Estimated by a model fitted to DFT

Within ML-r²SCAN+rVV10, a film of ThIr$_5$(10-10) (P6/mmm) on Y$_4$C$_5$(110) (Pbam) is found to have an interface separation energy of 3.06 J/m².
Within ML-r²SCAN+rVV10, a film of Ta$_5$N$_6$(0001) (P6$_3$/mcm) on Cs(100) (Im-3m) is found to have an interface separation energy of 0.81 J/m².
Within ML-r²SCAN+rVV10, a film of Pt$_2$Si(112) (I4/mmm) on TaNi$_2$(001) (I4/mmm) is found to have an interface separation energy of 3.81 J/m².
Within ML-r²SCAN+rVV10, a film of PdTe$_2$(0001) (P-3m1) on BaB$_2$O$_4$(11-20) (R3c) (remark: this method failed a lab check: work of separation) is found to have an interface separation energy of 0.42 J/m².
a film of SrHBr(001) (P4/nmm) on Ba$_2$TiO$_4$(10-1) (P2$_1$/c) was studied in ML-r²SCAN+rVV10, where its interface separation energy equals 0.56 J/m².
a film of K(100) (Im-3m) on TaB$_2$(0001) (P6/mmm) was studied in ML-r²SCAN+rVV10, where its interface separation energy equals 1.53 J/m².
P63/mmc Ru(0001) on Cmcm Sr3Sn2O7(100) was studied in ML-r²SCAN+rVV10 (remark: this method failed a lab check: work of separation), where its interface separation energy equals 1.01 J/m².
Within ML-r²SCAN+rVV10, a film of TiSi$_2$(001) (Cmcm) on Os(10-11) (P6$_3$/mmc) is found to have an interface separation energy of 4.97 J/m².
Within ML-r²SCAN+rVV10, Fe(110) on Si-ended RuSi(111) (caesium chloride structure) (remark: this method has passed no lab check, and failed one on pairs that react) is found to have a work of interfacial separation per unit area of 3.92 J/m².
Within ML-r²SCAN+rVV10, Pm-3m HfRu(111) on Im-3m K(100) is found to have an interface separation energy of 1.19 J/m².
Within ML-r²SCAN+rVV10, a film of Mo$_3$Ge(110) (Pm-3n) on CaCrO$_4$(101) (I4$_1$/amd) (remark: this method failed a lab check: work of separation) is found to have an interface separation energy of 2.33 J/m².
Within ML-r²SCAN+rVV10, a film of WB$_2$(10-12) (P6$_3$/mmc) on MgO(100) (Fm-3m) (remark: this method failed a lab check: work of separation) is found to have an interface separation energy of 1.51 J/m².
Fd-3m ZnAl2S4(111) on R-3m TlBiS2(0001) was studied in ML-r²SCAN+rVV10, where its interface separation energy equals 0.81 J/m².
a film of Mo(100) (Im-3m) on PtS$_2$(0001) (P-3m1) was studied in ML-r²SCAN+rVV10 (remark: this method failed a lab check: work of separation), where its interface separation energy equals 2.96 J/m².
Within ML-r²SCAN+rVV10, Pm-3m TmAu(111) on P-3m1 MgBe2N2(0001) (remark: this method failed a lab check: work of separation) is found to have an interface separation energy of 1.29 J/m².
a film of RuAl(111) (Pm-3m) on Mo$_3$Ga(100) (Pm-3n) was studied in ML-r²SCAN+rVV10, where its interface separation energy equals 5.49 J/m².
Within ML-r²SCAN+rVV10, a film of Zr$_3$Al$_3$C$_5$(0001) (P6$_3$/mmc) on PbI$_2$(0001) (P6$_3$mc) [4H polytype] (remark: this method failed a lab check: work of separation) is found to have an interface separation energy of 0.45 J/m².
a film of Ni$_3$Sn$_4$(20-1) (C2/m) on SrF$_2$(111) (Fm-3m) was studied in ML-r²SCAN+rVV10 (remark: this method failed a lab check: work of separation), where its interface separation energy equals 0.37 J/m².
Within ML-r²SCAN+rVV10, Im-3m Nb(110) on Pnma Sb2Se3(101) (remark: this method failed a lab check: work of separation) is found to have an interface separation energy of 2.93 J/m².
a film of LuPd(111) (Pm-3m) on Cr(111) (Im-3m) was studied in ML-r²SCAN+rVV10, where its interface separation energy equals 2.98 J/m².
Within ML-r²SCAN+rVV10, a film of Ca$_3$PN(100) (Pm-3m) on BaS$_3$(001) (P-42$_1$m) is found to have an interface separation energy of 1.4 J/m².
Within ML-r²SCAN+rVV10, a film of Ag(100) (Fm-3m) on ThRh$_3$(100) (Pm-3m) is found to have an interface separation energy of 3.62 J/m².
a film of Be(10-11) (P6$_3$/mmc) on SiC(110) (F-43m) was studied in ML-r²SCAN+rVV10 (remark: this method failed a lab check: work of separation), where its interface separation energy equals 3.01 J/m².
Within ML-r²SCAN+rVV10, Cmcm YGe(010) on Pm-3m BaSnO3(100) (remark: this method failed a lab check: work of separation) is found to have an interface separation energy of 3.07 J/m².